| crystal | symmetry | system | theory | remark | transition level above valence band (+1/0) [eV] |
|---|---|---|---|---|---|
| BSb | #216 | Ru_B | ML-DFT-HSE06 | further charges may be stable | 0.33 |
| ordered Ba0.5Ca0.5Te | #59 | Te_Ca | ML-DD-RSH-CAM | further charges may be stable | 0.65 |
| Sr6CaHf(BO3)6 | #148 | Br_O | ML-DFT-HSE06 | further charges may be stable | 4.85 |
| calcium carbide (CaC2) | #136 | Sm-for-C substitution | ML-DFT-HSE06 | further charges may be stable; 4f levels left out | 2.48 |
| Zr3N4 | #62 | Cr_Zr | ML-r2SCAN with HSE06 band edges | further charges may be stable | 0.68 |
| Ag2HgSiTe2Se2 | #5 | V_Ag | ML-DFT-HSE06 | further charges may be stable | 0.04 |
| AlPO4 | P3121 | Cl on O's site | ML-DFT-HSE06 | further charges may be stable | 4.90 |
| ordered Mg0.5Zn0.5Se0.5S0.5 | #156 | Si_Zn | ML-r2SCAN with HSE06 band edges | further charges may be stable | 2.09 |
| Sr9Nb5In16CuO47 | #1 | O_i | ML-r2SCAN with HSE06 band edges | further charges may be stable | 0.90 |
| Tm2Ti2O7 | Fd-3m | Eu on Tm's site | ML-DFT-HSE06 | further charges may be stable; 4f levels left out | 0.68 |
| AgInTeSe | #9 | Sr_Ag | ML-DFT-HSE06 | further charges may be stable | 0.92 |
| RbAcNb2O7 | P4/mmm | Dy on Ac's site | ML-DFT-HSE06 | further charges may be stable; 4f levels left out | 0.69 |
| HfO2 | #137 | Hf_i | ML-DFT-HSE06 | further charges may be stable | 4.83 |
| BaSiF6 | #166 | B_Si | ML-r2SCAN with HSE06 band edges | further charges may be stable | 1.36 |
| PbTi2O6 | C2/m | interstitial Pb | ML-r2SCAN with HSE06 band edges | further charges may be stable | 2.17 |
| Mg6TiO8 | #225 | Al_Mg | ML-r2SCAN with HSE06 band edges | further charges may be stable | 4.64 |
| Tl2AgPS3 | #6 | Au_P | ML-DFT-HSE06 | further charges may be stable | 0.17 |
| InLuO3 | #194 | V_O | ML-DFT-HSE06 | further charges may be stable | 2.75 |
| K2ZnZrSe3S | #6 | V_S | ML-DD-RSH-CAM | further charges may be stable | 1.79 |
| CaTiN2 | #61 | N_i | ML-r2SCAN with HSE06 band edges | further charges may be stable | 0.92 |
| SrAu4O7 | #31 | O_Au | ML-DFT-HSE06 | further charges may be stable | 0.87 |
| Ba3Zr2O7 | #139 | Mn_Zr | ML-r2SCAN with HSE06 band edges | further charges may be stable | 0.85 |
| MoO3 | #11 | Cu_i | ML-r2SCAN+rVV10 with HSE06 band edges | further charges may be stable | 2.85 |
| ordered Sr0.5Ca0.5O | #141 | La_Sr | ML-r2SCAN with HSE06 band edges | further charges may be stable | 5.02 |
| Li3NbSe2S2 | Cmm2 | W on Nb's site | ML-r2SCAN+rVV10 with HSE06 band edges | further charges may be stable | 1.86 |
| Rb3K3Se2S4 | P-62m | interstitial Rb | ML-r2SCAN+rVV10 with HSE06 band edges | further charges may be stable | 1.85 |
| ordered In0.25Al0.75N | #8 | Si_Al | ML-r2SCAN with HSE06 band edges | further charges may be stable | 3.44 |
| Cu(AsF6)F | Imma | S on F's site | ML-DD-RSH-CAM | further charges may be stable | 4.75 |
| KBaScWO6 | F-43m | Ba vacancy | ML-DD-RSH-CAM | further charges may be stable | 1.49 |
| CdSn2O5 | #63 | V_Sn | ML-r2SCAN with HSE06 band edges | further charges may be stable | 0.99 |
| ordered Hf0.75Zr0.25O2 | #1 | Co_Hf | ML-DFT-HSE06 | further charges may be stable | 0.56 |
| YSF | #11 | V_F | ML-DFT-HSE06 | further charges may be stable | 3.26 |